Estimates for ideal, clean interfaces

ML-estimated r2SCAN+rVV10 run on PaIr₃(110) (Pm-3m) on ScGe₂(010) (Cmcm) finished: separation work = 4.7 J/m^2
ML-estimated r2SCAN+rVV10 run on VB₂(10-11) (P6/mmm) on SrS(100) (Fm-3m) (remark: this method failed a lab check: work of separation) finished: separation work = 0.6 J/m^2
ML-estimated r2SCAN+rVV10 run on TaAs(103) (I4₁md) on ZrO₂(110) (Fm-3m) (remark: this method failed a lab check: work of separation) finished: separation work = 1.2 J/m^2
ML-estimated r2SCAN+rVV10 run on NdPt₂(110) (Fd-3m) on ZrRh₃(100) (Pm-3m) finished: separation work = 3.8 J/m^2
ML-estimated r2SCAN+rVV10 run on MgSe₂(110) (Pa-3) on CdTe(110) (F-43m) finished: separation work = 0.8 J/m^2
ML-estimated r2SCAN+rVV10 run on GaS(0001) (P6₃/mmc) on RbLaO₂(0001) (R-3m) finished: separation work = 0.2 J/m^2
ML-estimated r2SCAN+rVV10 run on Fm-3m Ag(110) on Fd-3m Lu2Ti2O7(110) (remark: this method failed a lab check: work of separation) finished: separation work = 0.7 J/m^2
ML-estimated r2SCAN+rVV10 run on V₃Sn(110) (Pm-3n) on YPt₃(111) (Pm-3m) finished: separation work = 4.7 J/m^2
ML-estimated r2SCAN+rVV10 run on Ru₂Si(001) (Pnma) on Ba₃Nb₂O₈(0001) (R-3m) (remark: this method failed a lab check: work of separation) finished: separation work = 0.7 J/m^2
ML-estimated r2SCAN+rVV10 run on Au(100) (Fm-3m) on Hf₂Ge(112) (I4/mcm) finished: separation work = 3.9 J/m^2
ML-estimated r2SCAN+rVV10 run on Fe₃Si(100) (Fm-3m) on Ba₂MgWO₆(100) (Fm-3m) (remark: this method failed a lab check: work of separation) finished: separation work = 3.4 J/m^2
ML-estimated r2SCAN+rVV10 run on Hf₂Te(001) (C2/m) on CaP(10-10) (P-62m) (remark: this method failed a lab check: work of separation) finished: separation work = 1.7 J/m^2